Estimates, from a fitted model

For each compound: ML-estimated direct band gap [electronvolts]; ML-estimated thermal conductivity [W/(m K)]; ML-estimated enthalpy of formation [eV/atom]; ML-estimated Debye temperature θ_D [K]
Ga4CeNaO8 = 3.84 3.09 -2.55 420
Er3MgIn2GaS10 = 2.97 1.33 -1.58 280
K2.88Rb0.12AsSe3 = 2.58 0.77 -1.06 170
IrBiTi = 1.82 8.0 -0.58 240
Si3P3Se3S = 2.55 2.99 -0.43 200
BiYSe3 = 1.07 0.89 -1.17 200
Tl2SmP2S7 = 2.75 0.63 -0.86 200
BiFe0.2Co0.8O3 = 1.94 2.23 -1.32 290
Si4P4Os (P1, No. 1) = 1.90 10.4 -0.44 540
ErYO3 = 6.28 4.20 -3.93 450
Ag3Br3CdI2 = 2.79 0.245 -0.59 100
Eu3Ge2Au2Se8 (I-43d, No. 220) = 1.79 0.73 -1.08 180
Rb2BaIn2Te5 = 1.82 0.495 -1.04 130
C3Li15Mo3N3S4 = 2.76 3.51 -0.75 440
Mg0.9Zn0.1Se = 3.33 2.25 -1.45 330
GeS0.3Se0.7 = 1.31 1.40 -0.30 230